| Formula | Method | Remark | Result |
|---|---|---|---|
| a-ZrO2–crystalline Pb3V interface | ML-r2SCAN meta-GGA | a learned potential made the glass | unrelaxed work of separation 0.72 J/m² |
| a-NiTaMoTi (atomic ratio Ni:Ta:Mo:Ti = 82:7:7:4) | ML-r2SCAN meta-GGA | a learned potential made the glass; the modulus is about 15% above a fully relaxed glass's | Young's modulus 136 GPa |